Neither calculated nor measured, every value below is a machine-learned model's estimate of what the named method would find. Some random noise has been added.

If you need the binding energy (cost of moving the two defects far apart, all species neutral) for one O atom in place of a host Si atom paired with one Br atom in place of a host Si atom at nearest-neighbour distance in silicon, ML-estimated HSE06 gives 2.92 eV.
Property: relaxed adhesion energy (work per area to split the interface, minimized over which surface keeps the impurity); system: the TiN(001)/ilmenite-type ZnTiO3(10-14) interface with N at a dose of 1.1e15 cm^-2 (remark: this method failed a lab check: a work of adhesion's change between two substrates); ML-estimated r2SCAN+rVV10 value: 0.3 J/m².
In this work, the segregation energy per dopant atom for an interstitial B atom where HfB2 meets Si(001) (remark: an idealized interface) at the ML-estimated r2SCAN level is about -3.75 eV.
With the ML-estimated r2SCAN functional, the impurity-modified work of separation for Sr(111) bonded to N-ended ε-Fe2N-type Ta2N(-12-11) with P at a coverage of 3/4 ML in between (remark: not checked against measurements) works out to 1.7 J/m².
Density functional theory with ML-estimated HSE06 puts the association energy (energy released on pairing, with all species neutral) for N on the O sublattice paired with Mo occupying one Hf site at nearest-neighbour distance in hafnon, HfSiO4 at about 2.7 eV.
The short answer is that the ML-estimated HSE06 pair stabilization energy (energy saved by combining two neutral defects into a neutral complex) for the first-neighbour pair formed by one F atom in an interstitial position and a single Fe atom replacing Ge in Ge (Fd-3m) is 1.14 eV.
We consider the Rh2Ge/Si(001) heterointerface hosting one B atom in an interstitial position (remark: an idealized interface), for which the ML-estimated r2SCAN interfacial segregation energy (energy at the preferred interface site, taking the semiconductor interior as zero) is -3.69 eV.
Next is Se at a site normally held by O paired with a single Si atom replacing Ti at nearest-neighbour distance in anatase TiO2, where ML-estimated HSE06 puts the pair dissociation energy (energy needed to split the neutral pair into isolated neutral defects) at 0.8 eV.
Note on the nearest-neighbour pair of N occupying one Ge site and an extra vanadium atom between lattice sites in SiGe: pair binding energy (energy of the isolated neutral defects minus that of the neutral pair) with ML-estimated HSE06 is about 2.74 eV.
Q: What is the ML-estimated r2SCAN interface segregation energy (lowest-energy interface site minus semiconductor bulk site) for Zr at an interstitial site sitting between the W film and the Si(001) surface (remark: an idealized interface)? A: -2.51 eV.
The pair binding energy (energy of the isolated neutral defects minus that of the neutral pair) obtained with ML-estimated HSE06 for P substituting for S directly beside N substituting for S in WS2 (P63/mmc) is about 0.5 eV.
If you need the pair stabilization energy (energy saved by combining two neutral defects into a neutral complex) for the nearest-neighbour pair of an extra W atom on the monolayer and an extra Al atom on the monolayer in monolayer WSe2, ML-estimated HSE06 gives 0.4 eV.
Note that the ML-estimated HSE06 attachment energy (one extra neutral interstitial joining a neutral cluster, positive if bound) for an extra C atom between lattice sites bound to a monovacancy with four Be substituted in its first shell in germanium is 3.4 eV.
Density functional theory with ML-estimated r2SCAN puts the segregation energy (minimum dopant energy over interface sites minus its energy within the semiconductor) for one Zr atom in an interstitial position at the VSi2/SiGe(001) interface (remark: an idealized interface) at -2.98 eV.
The table lists the ML-estimated r2SCAN+rVV10 relaxed film-substrate work of separation for the Rh(001)/ZnGa2O4(001) (spinel structure) interface after the addition of a sheet density of 8.7e14 Cl atoms per cm² (remark: this method failed a lab check: a work of adhesion's change between two substrates) as about 0.6 J/m².
